Fm-3m Co(111) on P63mc InN(10-10) by ML-r2SCAN+rVV10 with HSE06 band edges (remark: this method failed a lab check) => barrier height ΦBn -0.61 eV